GaP(110) on top of ZrSe3(001) was studied in ML-r²SCAN+rVV10 (remark: this method failed a lab check), where its ideal work of separation equals 0.3 J m-2. SrAl4O7(001) on top of Pt3P2S8(0001) [P-3m1] was studied in ML-r²SCAN+rVV10 (remark: this method failed a lab check), where its ideal work of separation equals 0.2 J m-2. P63/mmc MoS2(0001) on I4/mmm Na2HgO2(001) was studied in ML-r²SCAN+rVV10 (remark: this method failed a lab check), where its ideal work of separation equals 0.3 J m-2. Within ML-r²SCAN+rVV10, Im-3m K(110) on Fm-3m Fe3Si(110) (remark: this method failed a lab check) is found to have an ideal work of separation of 1.1 J m-2.